# Machine-learning estimates for possibly hypothetical materials

ML-r2SCAN gives ReMn2Ir (Cmcm) a bulk modulus of 203 GPa.

ML-r2SCAN predicts that monoclinic Zr2PdAu (P2) has a bulk modulus of 142 GPa.

ML-r2SCAN predicts that monoclinic Ag8Hg4Ge3VO16 (Cm) has a bulk modulus of 69 GPa.

ML-r2SCAN gives monoclinic Ti4W2Si3C3 (C2/c) a bulk modulus of 209 GPa.

ML-r2SCAN predicts that Zr7AlIn4Si4 (P-43m) has a bulk modulus of 109 GPa.

ML-r2SCAN gives Pr3Mn2Al5Ir10 (P-3m1) a bulk modulus of 176 GPa.

ML-r2SCAN+rVV10 gives orthorhombic Er6Hf18Cr3FeP8 (Cmm2) a bulk modulus of 120 GPa.

ML-r2SCAN predicts that tetragonal Hf2Pd2Sn (P4/mbm) has a bulk modulus of 150 GPa.

ML-r2SCAN predicts that orthorhombic Tb3Cu17Ge3Au12 (Pnma) has a bulk modulus of 136 GPa.

ML-r2SCAN+rVV10 gives monoclinic K3TlNp2S6 (C2/m) a bulk modulus of 38.1 GPa.

ML-r2SCAN gives tetragonal SrPdCuIn2 (I-4m2) a bulk modulus of 63 GPa.

ML-r2SCAN+rVV10 predicts that tetragonal Na4AgCl5 (I4/m) has a bulk modulus of 32.5 GPa.

ML-r2SCAN predicts that hexagonal Fe7In (P-6m2) has a bulk modulus of 148 GPa.

ML-r2SCAN gives ZrTa2C2 (Immm) a bulk modulus of 226 GPa.

ML-r2SCAN predicts that rhombohedral Th2SiO6 (R-3) has a bulk modulus of 171 GPa.

ML-r2SCAN+rVV10 predicts that ReB2S4 (P-1) has a bulk modulus of 55 GPa.